Surrogate-model predictions for real and hypothetical materials (not simulated directly)

We ran an ML model of a dielectric-dependent hybrid + SOC on the junction between K0.5Na0.5TaO3 and LaAl0.25Sc0.75O3, strained to Ca0.5Pb0.5ZrO3 (001) (remark: this method failed a lab check) and found that its valence-band edge of K0.5Na0.5TaO3 above that of LaAl0.25Sc0.75O3 is 0.01 eV.
We ran an ML model of a dielectric-dependent hybrid + SOC on the junction between PbTiO3 and KNbO3, strained to BaHf0.5Sn0.5O3 (001) (remark: this method failed a lab check) and found that its valence-band edge of PbTiO3 above that of KNbO3 is 0.66 eV.
We ran an ML model of a dielectric-dependent hybrid + SOC on the junction between β-(In0.125Ga0.875)2O3 and β-(Al0.375Ga0.625)2O3, strained to β-Al0.5In0.5GaO3 (001) (remark: this method failed a lab check) and found that its valence-band edge of β-In0.25Ga1.75O3 above that of β-Al0.75Ga1.25O3 is 0.00 eV.
When the junction between Ba0.5Pb0.5Hf0.75Ge0.25O3 and CaHf0.75Sn0.25O3, strained to SrTiO3 (001) is calculated with an ML model of a dielectric-dependent hybrid + SOC (remark: this method failed a lab check), the valence-band edge of Ba0.5Pb0.5Hf0.75Ge0.25O3 above that of CaHf0.75Sn0.25O3 is 1.00 eV.